Values estimated by a neural network for materials that may not exist (not calculations).

Ca<sub>12</sub>Sb<sub>6</sub>SO<sub>2</sub> (I4/mmm, No. 139) by ML-r2SCAN+rVV10 -> hole effective mass along the c axis 2.06 m0
CdS(11-20) (P63mc)/BaNiO3(11-20) (P63/mmc) junction by ML-r2SCAN+rVV10 -> interface dipole potential 0.98 eV